Learned estimates of DFT results for real and hypothetical materials:

When amorphous silicon aluminum titanium oxide (Al/(Si+Al+Ti) = 0.12, Ti/(Si+Al+Ti) = 0.12) is calculated with ML-DFT (r2SCAN) (remark: a learned potential made the glass), the formation energy is -3.0 eV/atom.

We ran ML-DFT (r2SCAN) on amorphous TiScSiOx (Ti:Sc:Si = 41:39:20) (remark: a learned potential made the glass) and found that its formation energy is -3.2 eV/atom.